ML-r²SCAN+rVV10 with HSE06 band edges gives an Y-for-Cd substitution in Cd$_4$TeS$_3$ (space group P3m1) (in the growth that favours it most) (remark: further charges may be stable) a formation energy with the Fermi level at midgap of 0.8 eV.
ML-r²SCAN+rVV10 with HSE06 band edges gives S vacancy in ZnAl2Se2S2 (space group P1) (in the growth that favours it most) (remark: further charges may be stable) a formation energy with the Fermi level at midgap of 2.0 eV.
ML-r2SCAN predicts that BPaO$_4$ (space group R$\bar{3}$m) has an elastic shear modulus of 79 GPa.
ML-r²SCAN+rVV10 with HSE06 band edges predicts that monolayer Bi2Te3 on Mo(110) (remark: this method failed a lab check) has a Schottky barrier Φ$_n$ of -0.7 eV.